Predictions of a model fitted to DFT.

| formula | symmetry | case | functional | result |
|---|---|---|---|---|
| La3Mg8Ga5 | Pmma | - | ML-DFT (r2SCAN) | sound velocity v_T (shear mode) 2.9 km s⁻¹ |
| triclinic copper titanium oxide Cu2Ti5O11 | P1, #1 | - | ML-r2SCAN+U | valence-band separation E_v1 − E_v2 within the VBM spin channel 0.06 eV |
| cubic potassium metaarsenate | P213, #198 | at 300 kelvin | ML-DFT (r2SCAN) | τ_median of heat-conducting phonons 2.8 ps |
| orthorhombic V-Mo-Ru compound V3MoRu2 | Cmmm, #65 | - | ML-DFT (r2SCAN) | L* 84 |
| tetragonal Ta-Pd-Sn compound TaPdSn | I4mm, #107 | - | ML-DFT (r2SCAN) | ε_2^inter(1.25 eV) 26 |
| monoclinic cesium bismuth scandium selenide Cs3Bi2ScSe6 | C2/m, #12 | - | ML-r2SCAN+SOC | spin splitting ΔE_VB 0.0 meV |
| orthorhombic silver aluminum oxide AgAl3O5 | Pna21, #33 | at 300 kelvin | ML-DFT (r2SCAN) | specific-heat-weighted anharmonic phonon linewidth in percent of frequency 3.0 |
| cubic Zr-Ta-Ir compound ZrTa4Ir | F-43m, #216 | - | ML-DFT (r2SCAN) | cohesive energy per atom 7.8 eV per atom |
| orthorhombic magnesium beryllium sulfide MgBeS2 | Pna21, #33 | at 300 kelvin | ML-DFT (r2SCAN) | LTC along the c-axis 19 W/(m·K) |
| tetragonal Si2MgCu2Au2Al | P-4m2, #115 | - | ML-DFT (r2SCAN) | L* 76 |
| monoclinic ordered PrFe2Br0.5Cl0.5O4 | P21, #4 | - | ML-DFT (r2SCAN) | ε_ion 12 |
| YAu3Ni2 | P63/mmc | - | ML-DFT (r2SCAN) | binding energy per atom relative to free atoms (SOC included) 4.4 eV per atom |